Task: estimate the ML-hybrid DFT (HSE06) result for ScNiP (#216).
Answer: estimated least direct gap with spin-orbit coupling 1.75 eV